Predictions of a model fitted to DFT for real and hypothetical materials (not calculations).

Calculations on Sn$_{3}$Ag$_{8}$Ge$_{7}$Te$_{18}$ in Pm with ML-HSE06 hybrid DFT yield an estimated VBM–CBM gap of 0.0 eV.
Calculations on Rb2BeGeS4 in I-4 with ML-HSE06 hybrid DFT yield an estimated VBM–CBM gap of 3.8 eV.